Surrogate-model predictions

monoclinic Ga2O3, F at an interstitial site in the first coordination shell of Ti at a site normally held by Ga by estimated HSE06 (remark: shallow levels aren't counted) -> 0/-1 thermodynamic level (from VBM) 4.05 eV
monoclinic HfO2 [P21/c], Mg_Hf substitutional defect in the first coordination shell of the O interstitial by ML-HSE06 (remark: shallow levels aren't counted) -> +1/0 level relative to the VBM 0.83 eV
alpha-quartz SiO2 [P3221], Te_O-F_i pair by surrogate HSE06 (remark: shallow levels aren't counted) -> (0/-1) level measured from the valence band maximum 3.57 eV
monoclinic ZrO2, Fe occupying one Zr site directly beside F at an interstitial site by ML-estimated HSE06 (remark: shallow levels aren't counted) -> E(-1/-2) − E_VBM 1.87 eV